According to ML-DFT (r2SCAN), orthorhombic Tb(SO3)Cl [#62] has an ε(0) of 7.6.

At the ML-HSE06 + spin-orbit coupling level, the junction between GaAs and MgS1−xSex (x = 0.1875), strained to GaAs (001) (remark: this method failed a lab check) shows a VBO (GaAs − MgS0.8125Se0.1875) of 2.29 eV.

According to ML-hybrid DFT (HSE06), a (112) slab of tetragonal La2ZnO4 [#139] (from the bulk band edges) has an ionization energy of 5.14 eV.

According to ML-r2SCAN+rVV10, amorphous Si56Mg32Ba12 oxynitride with 20% N (remark: a learned potential made the glass) has a mass per unit volume of 3.23 g/cm3.

At the ML-DFT (r2SCAN) level, tetragonal V5O4Co [#123] shows a compression modulus of 188 GPa.

According to ML-r2SCAN+rVV10 with HSE06 band edges, the V (110)–rutile-structured SnO2 (101) interface has an n-type Schottky barrier height of -0.31 eV.

At the ML-DFT (r2SCAN) level, a (210) slab of cubic K2NaBiF6 [#225] shows a surface formation energy of 0.34 J/m^2.

According to ML-hybrid DFT (HSE06), orthorhombic Sr4CoHfO8 [#65] has a predicted band gap of 2.92 eV.

At the ML-hybrid DFT (HSE06) level, amorphous Te25Se75 (remark: a learned potential made the glass) shows a predicted Eg (without band tails) of 1.64 eV.

At the ML-r2SCAN+rVV10 level, Y2Sc2TlSe3 [P-62m] shows a predicted band gap of 0.00 eV.

At the ML-r2SCAN+rVV10 level, FeNi3 (110) deposited on Ta2Se3 (10-1) (remark: this method failed a lab check) shows an ideal work of separation (W_sep) of 1.73 J/m^2.

According to ML-DFT (r2SCAN), a (103) slab of tetragonal LaNiPtGa2 [#129] has an electron work function of 3.78 eV.